ML-r2SCAN meta-GGA gives SrIrPtAl2 (space group P4/nmm) an ε_2^inter(3 eV) of 9.4.

ML-r2SCAN meta-GGA gives CuNi3Ge6Rh21Au (space group No. 2) an ε_2^inter(3 eV) of 14.9.

ML-r2SCAN meta-GGA gives Cr2NiIr8 (space group No. 12) an ε_2^inter(3 eV) of 22.5.

ML-r2SCAN meta-GGA predicts that Ca9Zn9HgPt4 (space group No. 8) has an ε_2^inter(3 eV) of 6.59.

ML-r2SCAN meta-GGA predicts that Zr3InNi (space group No. 127) has an ε_2^inter(3 eV) of 15.0.

ML-r2SCAN meta-GGA gives Th3MoN (space group C2/m) an ε_2^inter(3 eV) of 14.4.

ML-r2SCAN meta-GGA predicts that La12Pt6Zn (space group Im-3) has an ε_2^inter(3 eV) of 7.41.

ML-r2SCAN meta-GGA predicts that ScIrCuY (space group No. 216) has an ε_2^inter(3 eV) of 9.4.

ML-r2SCAN meta-GGA gives Ta2MoMn (space group No. 225) an ε_2^inter(3 eV) of 25.4.

ML-r2SCAN meta-GGA predicts that Ti2IrNi2SnAl2 (space group P-4m2) has an ε_2^inter(3 eV) of 18.3.

ML-r2SCAN meta-GGA predicts that Ni3AlP2 (space group No. 164) has an ε_2^inter(3 eV) of 11.2.

ML-r2SCAN meta-GGA predicts that Sc2CuV3 (space group No. 191) has an ε_2^inter(3 eV) of 14.6.